## orthorhombic Ta10P3Se2 (space group Cmcm)
ML-r2SCAN results
net magnetic moment μ: 0.000 μB/atom

## Co7Rh3 (space group C2/m)
ML-r2SCAN results
Debye characteristic temperature: 448 K